## TiSn3N4O2 [P21/c]
ML-r2SCAN meta-GGA results
G: 90 GPa

## Rh-Ta-Ga compound Rh2TaGa [Fm-3m]
ML-r2SCAN meta-GGA results
predicted E_g: 0.00 eV

## Cr1 Cu1 Mo2 O7 Ti1 [P21]
ML-r²SCAN+U results
electron effective mass m*: 5.4 mₑ

## KNiF5 [P-1], interstitial H
ML-r²SCAN with HSE06 band edges results
remark: further charges may be stable
donor level (0/+) above E_v: 1.70 eV

## orthorhombic TlAgTe(100)/α-Cr2O3(10-11) stack, lattice match 2
ML-r²SCAN+rVV10 results
remark: this method failed a lab check
work of separation: 0.79 J/m2

## Mg2 P2 Se6 [R-3], F_Se
ML-DD-RSH-CAM results
remark: further charges may be stable
donor level (0/+) above E_v: 0.87 eV

## silicon yttrium strontium oxide glass (Si0.37Y0.32Sr0.31O1.53)
ML-r²SCAN+rVV10 results
remark: a learned potential made the glass
formation energy per atom: -3.42 eV per atom

## α-Zn3V2O8
ML-r2SCAN meta-GGA results
ε_s: 13.5

## Mg-Au-Ga compound MgAuGa2 [Cmcm], (001) face
ML-r2SCAN meta-GGA results
surface energy γ: 0.96 J/m2

## cesium potassium sodium selenide CsKNa2Se2 [P4mm]
ML-HSE06 hybrid DFT results
optical permittivity ε_opt: 3.63

## Pt(001) on top of BaO-terminated BaZrO3(001)
ML-r²SCAN+rVV10 results
remark: this method failed a lab check
work of separation: 1.32 J/m2

## Si-Sn glass (16 at.% Sn, balance Si)
ML-r²SCAN+D3 results
remark: a learned potential made the glass
formation energy per atom: -0.34 eV per atom

## mercury in gold at 800 K
ML-r2SCAN meta-GGA results
ΔG_seg (bulk → GB): -0.25 eV

## ML h-BN on a TiSe2 electrode
ML-r²SCAN+rVV10 with HSE06 band edges results
remark: this method failed a lab check
Schottky barrier height for electrons: 3.99 eV

## aluminum hafnium zirconium oxide glass (Al0.59Hf0.33Zr0.08O1.705)
ML-r²SCAN+rVV10 results
remark: a learned potential made the glass
gravimetric density: 5.90 g/cc

## calcium scandium sulfide CaSc2S4 [Pnma], H_i, in the growth that favours it most
ML-r²SCAN with HSE06 band edges results
remark: further charges may be stable
E_form (E_F at midgap): 1.38 eV

## PbFCl-type LaSF(001)/monoclinic HfSe3(001) stack, lattice match 2
ML-r²SCAN+rVV10 results
remark: this method failed a lab check
work of separation: 0.29 J/m2

## MgCrSi2O6 [C2/c]
ML-r²SCAN+U results
hole effective mass: 15.6 mₑ

## niobium bismuth zirconium barium oxide glass (Nb0.51Bi0.35Zr0.07Ba0.07O2.01)
ML-r2SCAN meta-GGA results
remark: a learned potential made the glass
dielectric constant κ (static): 25.7

## scandium indium telluride ScInTe3 [C2/m]
ML-r²SCANh results
ΔE_f: -0.95 eV per atom

## amorphous Ni79La11Al10 oxide
ML-r²SCAN+rVV10 results
remark: a learned potential made the glass
formation energy per atom: -1.97 eV per atom

## Au-Zn-Ru compound Au3Zn2Ru [P4/mmm]
ML-r2SCAN meta-GGA results
K_0: 159 GPa

## silver magnesium indium telluride AgMg2InTe4 [I-4]
ML-HSE06 hybrid DFT results
predicted E_g: 1.99 eV

## Ti3Pt5 on Si(001), with segregated Al
ML-r²SCAN with HSE06 band edges results
remark: this method failed a lab check
Schottky barrier height for electrons: 0.58 eV